Neural-network predictions for possibly hypothetical materials (not first-principles results):

Q: What does ML-DFT-r2SCAN give for Rh2MnSi (space group P4/mmm)?
A: The interband imaginary permittivity ε″ at 0.5 eV is 33.4.

Task: estimate the ML-r2SCAN+rVV10 result for Ba₂Er₃Ni₂TeS₆ (space group C2/m).
Answer: interband imaginary permittivity ε″ at 0.5 eV 5.2

Task: estimate the ML-DFT-r2SCAN result for Ti₆MoAl (space group P6̄m2).
Answer: interband imaginary permittivity ε″ at 0.5 eV 92

Q: What does ML-DFT-r2SCAN give for Ag₃Zn₈Ga (space group R3m)?
A: The interband imaginary permittivity ε″ at 0.5 eV is 127.

Q: What does ML-DFT-r2SCAN give for ZrTiGe (space group P6̄2m)?
A: The interband imaginary permittivity ε″ at 0.5 eV is 35.3.

Task: estimate the ML-DFT-r2SCAN result for La2CoPt3Ga4 (space group P-4m2).
Answer: interband imaginary permittivity ε″ at 0.5 eV 77

Task: estimate the ML-DFT-r2SCAN result for ErZr2Ge (space group P31m).
Answer: interband imaginary permittivity ε″ at 0.5 eV 52

Task: estimate the ML-DFT-r2SCAN result for La3Ir2Ge4 (space group C2/m).
Answer: interband imaginary permittivity ε″ at 0.5 eV 49

Task: estimate the ML-r2SCAN+rVV10 result for Ac₃BiTe₄Pt₄ (space group P31m).
Answer: interband imaginary permittivity ε″ at 0.5 eV 11.4

Q: What does ML-DFT-r2SCAN give for Ag₂VFe (space group P4/mmm)?
A: The interband imaginary permittivity ε″ at 0.5 eV is 69.

Q: What does ML-DFT-r2SCAN give for CaLaIn₂Si₂₂ (space group Pmmm)?
A: The interband imaginary permittivity ε″ at 0.5 eV is 31.7.

Q: What does ML-DFT-r2SCAN give for AmIn₇Ni₁₄Pt₇ (space group I4/mmm)?
A: The interband imaginary permittivity ε″ at 0.5 eV is 99.

Q: What does ML-DFT-r2SCAN give for LaRuAl₄ (space group Pmma)?
A: The interband imaginary permittivity ε″ at 0.5 eV is 24.8.

Q: What does ML-DFT-r2SCAN give for BaCaPt₂ (space group P6̄m2)?
A: The interband imaginary permittivity ε″ at 0.5 eV is 38.0.

Q: What does ML-r2SCAN+rVV10 give for La₆GeBi₂S₃ (space group C2/m)?
A: The interband imaginary permittivity ε″ at 0.5 eV is 5.5.

Task: estimate the ML-DFT-r2SCAN result for LaMgIn2 (space group Fm-3m).
Answer: interband imaginary permittivity ε″ at 0.5 eV 35.1